# ML estimates for known or invented materials (not first-principles results)

[ML-r²SCAN] MgLaPdNi (space group F-43m): solar absorptance of an opaque sample = 39.1 %